These calculated values have been blurred a little, so none is exact.

[approximate HSE06 hybrid DFT] The association energy (positive means attraction) for (O(i)-O(i))^{-4} formed from O(i)^{-2} + O(i)^{-2} for a defect pair of an O self-interstitial and an O self-interstitial (O(i)–O(i)) in A-type lanthana is about 0.46 eV.
The approximate HSE06 hybrid DFT value of the association energy (positive means attraction) for Fermi energy at the conduction band edge for a defect pair of a Sr substitutional on Hf and H in an interstitial position (Sr(Hf)–H(i)) in monoclinic ordered Hf0.5Zr0.5O2 (#7, ordered arrangement of the alloy atoms) is 0.75 eV.
Turning to B on C's site next to P on Si's site in 3C-SiC (F-43m), the approximate r2SCAN meta-GGA association energy (positive means attraction) for (B(C)-P(Si))^{+1} formed from B(C)^{0} + P(Si)^{+1} amounts to 0.7 eV.
The approximate HSE06 hybrid DFT result for the association energy (positive means attraction) for (O(i)-O(i))^{+2} formed from O(i)^{+1} + O(i)^{+1} of a defect pair of an O self-interstitial and an O self-interstitial (O(i)–O(i)) in cubic yttria is about -0.58 eV.
Here the association energy (positive means attraction) for (Sn(Hf)-N(i))^{-1} formed from Sn(Hf)^{0} + N(i)^{-1} for a defect pair of a Sn substitutional on Hf and N in an interstitial position (Sn(Hf)–N(i)) in m-hafnia (remark: N_i can rearrange into a lower defect) is given by approximate HSE06 hybrid DFT as 0.61 eV.
For C on B's site next to C on B's site in h-BN (P63/mmc), approximate HSE06 hybrid DFT gives the association energy (positive means attraction) for (C(B)-C(B))^{0} formed from C(B)^{0} + C(B)^{0} as about 0.14 eV.
Q: What is the approximate PBE0 association energy (positive means attraction) for (F(O)-N(O))^{+1} formed from F(O)^{+1} + N(O)^{0} for F on O's site next to N on O's site in ZrSiO4 (I41/amd)? A: 0.16 eV.
Q: What is the approximate HSE06 hybrid DFT association energy (positive means attraction) for Fermi level at the host's own trapped hole's level for Nb on Zr's site next to Sr on Zr's site in monoclinic ZrO2 (P21/c) (remark: the host may rearrange around Nb_Zr–Sr_Zr(+2); a lower state of Nb_Zr–Sr_Zr(+2) may be missing; the host may rearrange around Sr_Zr(+2))? A: about 0.33 eV.
For a defect pair of a F substitutional on O and H in an interstitial position (F(O)–H(i)) in cubic yttria (#206), the association energy (positive means attraction) for (F(O)-H(i))^{-1} formed from F(O)^{0} + H(i)^{-1} expected from approximate PBE0 is about -0.1 eV.
Density functional theory with approximate HSE06 hybrid DFT puts the association energy (positive means attraction) for (W(Hf)-Y(Hf))^{-1} formed from W(Hf)^{0} + Y(Hf)^{-1} for a defect pair of a W substitutional on Hf and an Y substitutional on Hf (W(Hf)–Y(Hf)) in monoclinic ordered Hf0.5Zr0.5O2 (#7, ordered arrangement of the alloy atoms) at about 0.26 eV.
System: a defect pair of a Sr substitutional on La and H in an interstitial position (Sr(La)–H(i)) in hexagonal lanthana; functional: approximate PBE0; association energy (positive means attraction) for (Sr(La)-H(i))^{-2} formed from Sr(La)^{-1} + H(i)^{-1}: -0.27 eV.
Approximate r2SCAN meta-GGA predicts the association energy (positive means attraction) for (Nb(Ti)-Y(Ti))^{+2} formed from Nb(Ti)^{+1} + Y(Ti)^{+1} for a defect pair of a Nb substitutional on Ti and an Y substitutional on Ti (Nb(Ti)–Y(Ti)) in anatase titania (#141) (remark: the host may rearrange around Nb_Ti–Y_Ti(+2); the host may rearrange around Y_Ti(+1)) to be about -0.05 eV.
The association energy (positive means attraction) for (Mg(Ga)-Zn(Ga))^{-2} formed from Mg(Ga)^{-1} + Zn(Ga)^{-1} that approximate r2SCAN meta-GGA assigns to Mg on Ga's site next to Zn on Ga's site in zinc-blende GaAs (F-43m) is 0.06 eV.
Here the association energy (positive means attraction) for (Ge(Si)-Pt(Si))^{+1} formed from Ge(Si)^{0} + Pt(Si)^{+1} for Ge on Si's site next to Pt on Si's site in diamond cubic Si (Fd-3m) is given by approximate HSE06 hybrid DFT as about -0.1 eV.
Estimated association energy (positive means attraction) for (Si(Y)-Si(Y))^{0} formed from Si(Y)^{-1} + Si(Y)^{+1} for a defect pair of a Si substitutional on Y and a Si substitutional on Y (Si(Y)–Si(Y)) in cubic yttria (#206) (remark: the host may rearrange around Si_Y–Si_Y(0)) (approximate HSE06 hybrid DFT): about 1.1 eV.
[approximate HSE06 hybrid DFT] The association energy (positive means attraction) for Fermi energy at the conduction band edge for a defect pair of a P substitutional on Si and H in an interstitial position (P(Si)–H(i)) in alpha-quartz silicon dioxide (#154) (remark: the host may rearrange around P_Si–H_i(-2)) is 0.42 eV.
The entry for a defect pair of a N substitutional on O and a Ti substitutional on Ga (N(O)–Ti(Ga)) in monoclinic gallium(III) oxide (remark: N_O–Ti_Ga(+5) may not be converged; the host may rearrange around N_O–Ti_Ga(+5)) records the approximate HSE06 hybrid DFT association energy (positive means attraction) for (N(O)-Ti(Ga))^{+5} formed from N(O)^{+4} + Ti(Ga)^{+1} as about -1.98 eV.
Based on approximate r2SCAN meta-GGA, the association energy (positive means attraction) for (Al(Ge)-In(Ge))^{-2} formed from Al(Ge)^{-1} + In(Ge)^{-1} for a defect pair of substitutional Al and substitutional In (Al(Ge)–In(Ge)) in germanium-I is estimated at about -0.8 eV.
